Values estimated by a neural network for possibly hypothetical materials (not simulated directly):

ML-r2SCAN and r2SCAN+rVV10 predicts that Na2SnCl6 in P21/c has an electronic polarizability of 20.0 Å³ per formula unit.
ML-r2SCAN meta-GGA gives TiAl6Au in Amm2 an ε′(633 nm) of -1.3.
ML-r2SCAN meta-GGA predicts that IrCu3 in P4/mmm has an intensity reflection coefficient at 633 nm of 67.9 %.
ML-r2SCAN meta-GGA gives SmF3 in Pnma (evaluated at temperature T = 300 K) a Λ_median of heat-carrying phonons of 20.0 nm.
ML-r2SCAN+rVV10 gives KTlBr2 in R-3m a hole mass parallel to the c-axis of 1.43 m_0.
ML-r2SCAN meta-GGA gives BaCdAsH in P63mc a max. phononic bandgap width of 556 1/cm.
ML-r2SCAN+rVV10 predicts that BaLa16Hg3Sb4Te8 in P-43n has a ΘD of 207 K.
ML-r2SCAN+rVV10 and r2SCAN gives SrYPSe in R3m an effective mass of the electron polaron of 0.397 m_0.
ML-r2SCAN meta-GGA gives TiTaO in Pnma an intensity reflection coefficient at 633 nm of 54.1 %.
ML-r2SCAN with spin–orbit coupling gives Rb6VPO8 in P-1 a spin-splitting coefficient α for conduction electrons of 0.0000 eV Å.
ML-r2SCAN meta-GGA gives In2Pd6Ga in C2/m a shear wave velocity of 1.90 km/s.
ML-r2SCAN meta-GGA gives Mn2MgGe in P4/mmm an interband ε2 at 0.5 eV of 40.9.